Compound, Space group, System, Theory, Remark, Result
Th2Ac2O7, Fd-3m, -, ML-r2SCAN+rVV10, -, bulk modulus B 142 GPa
Mg3Li3KCs2Po6, I-4m2, -, ML-r2SCAN+rVV10, -, effective mass of a hole (m*h) 0.9 m0
Sc2Th2Y6Ca2C15, P2/m, (10-3) surface, ML-RPBE, -, ΔE_OH* (RPBE) -2.1 eV
NpRh3K3S8, R-3m, (0001) surface, ML-r2SCAN meta-GGA, -, specific surface energy 0.4 J/m^2
amorphous MgO on monolayer WS2, -, -, ML-r2SCAN with hybrid band edges, a learned potential made the glass; this method failed a lab check, conduction band offset (insulator relative to the semiconductor) 2.6 eV
Zn2HgSe3, Fdd2, (131) surface, ML-r2SCAN meta-GGA, -, ionization potential 5.8 eV
"Hg0.1875Mg0.8125Se/GaSb heterojunction, pseudomorphic on GaSb(001)", -, -, ML-HSE06 + spin-orbit coupling, this method failed a lab check, conduction-band offset (second layer minus the first layer) 0.2 eV
"In0.375Ga0.625As0.8125Sb0.1875/HgSe heterojunction, pseudomorphic on InP(001)", -, -, ML-HSE06 + spin-orbit coupling, this method failed a lab check, valence-band offset (first layer minus the second layer) 0.3 eV
ZrC (100)/WSSe monolayer (S side down) contact, -, -, ML-r2SCAN+rVV10, -, unrelaxed work of adhesion 0.5 J/m^2
Sc7C2Cl10, C2/m, -, ML-r2SCAN+D4, -, formation energy per atom -2.1 eV/atom
KH18C13N7O5, P-1, interstitial H, ML-HSE06 hybrid DFT, further charges may be stable, donor level (+1/0) above Ev 2.6 eV
Nb4C3N, I4/mmm, (001) surface, ML-r2SCAN meta-GGA, -, WF 3.4 eV
BaCaB12, Fm-3m, "neutral B vacancy, B-rich", ML-r2SCAN meta-GGA, -, ΔEf 4.6 eV
Au2SnAg4Fr2S5, C2/m, "(110) surface, from the bulk band edges", ML-r2SCAN+rVV10, -, ionization potential 4.4 eV
SrEr2ZnO5, Immm, -, ML-r2SCAN meta-GGA, -, electron effective mass m* 0.6 m0
SiTeS, C2/m, "(001) surface, from the bulk band edges", ML-r2SCAN+rVV10, -, ionization potential 5.5 eV
VCl5 (vanadium pentachloride), P-1, -, ML-r2SCAN+rVV10, -, formation energy per atom -1.2 eV/atom
"In0.75Ga0.25As0.1875P0.8125/AlAs0.625P0.375 heterojunction, pseudomorphic on AlAs0.3125P0.6875(001)", -, -, ML-HSE06 + spin-orbit coupling, this method failed a lab check, conduction-band offset (second layer minus the first layer) 0.0 eV
a-Eu0.7Hf0.3O1.65/GaN interface, -, -, ML-r2SCAN with hybrid band edges, a learned potential made the glass; this method failed a lab check, conduction band offset (insulator relative to the semiconductor) 1.6 eV
cubic Cu (100) covered by orthorhombic AlGaN2 (010) [wurtzite (10-10)], -, -, ML-r2SCAN+rVV10, this method failed a lab check, work of separation 2.3 J/m^2
Zr (zirconium), P6/mmm, dilute solid solution of platinum, ML-r2SCAN meta-GGA, -, solution energy relative to the elemental solute -1.4 eV
a-Sb55Ge14Si9Se22, -, -, ML-r2SCAN+rVV10, a learned potential made the glass, mass per unit volume 5.4 g/cm^3
hexagonal WN (0001)/triclinic Ca2V2O7 (001) interface, -, -, ML-r2SCAN+rVV10 with HSE06 band edges, this method failed a lab check, barrier height ΦBn 0.7 eV
"orthorhombic CuTe (001) covered by cubic RuAl (110), coincidence cell 2", -, -, ML-r2SCAN+rVV10, this method failed a lab check, work of separation 1.4 J/m^2